ScSn3N4 (space group Cm) / ML-r2SCAN / shear modulus G 38.8 GPa
Sr2Nb2O7 (space group Fd-3m), neutral O vacancy, O-rich / ML-r2SCAN / defect formation enthalpy ΔHf 4.94 eV
Fe3GeC(112) surface (space group Cmcm) / ML-RPBE / H adsorption energy (RPBE) -0.51 eV
P6_3/mmc Ta2AlC (0001) deposited on I-42m Ag2ZnSnS4 (103) / ML-r2SCAN+rVV10 with HSE06 band edges (remark: this method failed a lab check) / n-type SBH 0.47 eV